## HfRh12Pb3(0 0 1) surface (space group P4/mmm, No. 123)
ML-DFT-r2SCAN results
meta-GGA (r2SCAN) adsorption energy for *S: -2.0 eV

## Ti2FeO4 (space group Fd-3m), (310) surface
an ML model of the study of adsorption in HSE06 (starting from r²SCAN's structures) results
HSE06 ΔE_ads(O): -1.3 eV

## Ti3In2N(2 1 0) surface (space group P4_132, No. 213)
ML-DFT-r2SCAN results
*OH adsorption energy ΔE from r2SCAN: -2.2 eV

## Sr2CaAg8Sn6Rh4 (space group P-3m1), (0001) surface
an ML model of the study of adsorption in HSE06+D4 (starting from r²SCAN+rVV10's structures) results
energy change on sulfur adsorption using the HSE06 hybrid functional with Grimme's D4 dispersion: -1.5 eV

## GaSi(10-10) surface (space group P6_3/mmc, No. 194)
ML-RPBE results
*CO adsorption energy ΔE from RPBE: -0.2 eV

## CeNiAl3(1 1 2) surface (space group I4mm, No. 107)
ML-DFT-r2SCAN results
*OOH adsorption energy ΔE from r2SCAN: 2.1 eV

## YNi4Si (space group P-6m2), (10-10) surface
ML-RPBE results
energy of carbon adsorption with the revised Perdew–Burke–Ernzerhof (RPBE) functional: 1.8 eV

## Sr4Ta3O10 (space group I4/mmm), (001) surface
ML-RPBE results
energy of oxygen adsorption with the revised Perdew–Burke–Ernzerhof (RPBE) functional: -0.9 eV

## HfVN2(1 1 0) surface (space group P4/mmm, No. 123)
ML-RPBE results
energy of oxygen adsorption with the revised Perdew–Burke–Ernzerhof (RPBE) functional: -0.8 eV

## IrPd(01-12) surface (space group R-3m, No. 166)
ML-RPBE results
energy of hydrogen adsorption with the revised Perdew–Burke–Ernzerhof (RPBE) functional: -0.4 eV

## AsV3O9(1 1 -1) surface (space group C2/c, No. 15)
ML-RPBE results
energy of nitrogen adsorption with the revised Perdew–Burke–Ernzerhof (RPBE) functional: 2.3 eV

## Tc2AlGe3(0 0 1) surface (space group Amm2, No. 38)
ML-RPBE results
energy of carbon adsorption with the revised Perdew–Burke–Ernzerhof (RPBE) functional: 2.5 eV

## Pd8Si2Sb(5 1 -1) surface (space group C2/m, No. 12)
an ML model of the study of adsorption in HSE06+D4 (starting from r²SCAN's structures) results
energy change on hydrogen adsorption using the HSE06 hybrid functional with Grimme's D4 dispersion: -0.6 eV

## Cu3RuS4(2 1 1) surface (space group I-42m, No. 121)
ML-RPBE results
*CO adsorption energy ΔE from RPBE: -0.9 eV

## VTe2Pd4W(1 0 0) surface (space group P4_2/ncm, No. 138)
an ML model of the study of adsorption in HSE06 (starting from r²SCAN's structures) results
energy of adsorption of OH from the Heyd–Scuseria–Ernzerhof (HSE06) functional: -0.2 eV

## Nb3ZnN(1 3 0) surface (space group Cmcm, No. 63)
ML-DFT-r2SCAN results
meta-GGA (r2SCAN) adsorption energy for *F: -2.2 eV

## Y4AsSe5(1 0 0) surface (space group C2/m, No. 12)
an ML model of the study of adsorption in HSE06 (starting from r²SCAN+rVV10's structures) results
HSE06 ΔE_ads(O): 0.5 eV

## InHf3N2 (space group P63/mmc), (0001) surface
ML-RPBE results
energy of nitrogen adsorption with the revised Perdew–Burke–Ernzerhof (RPBE) functional: -2.5 eV

## Cr2Ir3Zn(0 0 1) surface (space group P4/mmm, No. 123)
ML-RPBE results
energy of hydrogen adsorption with the revised Perdew–Burke–Ernzerhof (RPBE) functional: -0.3 eV

## PdPt3(1 0 0) surface (space group I-4, No. 82)
ML-RPBE results
energy of carbon adsorption with the revised Perdew–Burke–Ernzerhof (RPBE) functional: 2.1 eV

## Ca8AgN4(1 3 0) surface (space group I4/m, No. 87)
ML-DFT-r2SCAN results
meta-GGA (r2SCAN) adsorption energy for *F: -3.2 eV

## ScCuSi(1 0 1) surface (space group Pnma, No. 62)
ML-RPBE results
energy of hydrogen adsorption with the revised Perdew–Burke–Ernzerhof (RPBE) functional: -0.6 eV

## Sr7Nb16N32 (space group Cm), (10-1) surface
ML-DFT-r2SCAN results
meta-GGA (r2SCAN) adsorption energy for *H: -1.2 eV

## HfZn3(2 1 1) surface (space group Pm-3m, No. 221)
ML-RPBE results
energy of sulfur adsorption with the revised Perdew–Burke–Ernzerhof (RPBE) functional: -2.3 eV